Estimated by a model fitted to DFT

Zr (0001)/Ta2O5 (100) (B-type pentoxide type) by surrogate r2SCAN+rVV10 (remark: this method failed a lab check: a work of adhesion's change between two substrates) → work of separation 3.08 J/m²
Pm-3m Ni3Si (100) grown on Pm-3m RbCaF3 (110) by surrogate r2SCAN+rVV10 (remark: this method failed a lab check: work of separation) → work of separation 0.83 J/m²